| compound | space group | system | functional | remark | trap level E_t − E_v (0/-) [eV] |
|---|---|---|---|---|---|
| MgZr2F10 | C2/c | missing F atom | ML-HSE06 | further charges may be stable | 7.93 |
| sodium gadolinium sulfide (NaGdS2) | R-3m | substitutional N on the S site | ML-DD-RSH-CAM | further charges may be stable | 1.34 |
| YCuSe2 | C2/m | substitutional Ca on the Y site | ML-r²SCAN with HSE06 band edges | further charges may be stable | 0.02 |
| BiNiIO6 | P-31c | substitutional F on the O site | ML-DD-RSH-CAM | further charges may be stable | 2.93 |
| dibarium trisilicate (Ba2Si3O8) | P21/c | substitutional Al on the Si site | ML-HSE06 | further charges may be stable | 1.08 |
| Ge2SiAs2 | C2/m | missing Si atom | ML-r²SCAN with HSE06 band edges | further charges may be stable | 0.25 |
| calcium orthogermanate (Ca2GeO4) | Pbca | missing Ge atom | ML-r²SCAN with HSE06 band edges | further charges may be stable | 2.38 |
| BaB2Se4 | Cc | substitutional K on the Ba site | ML-r²SCAN+rVV10 with HSE06 band edges | further charges may be stable | 0.52 |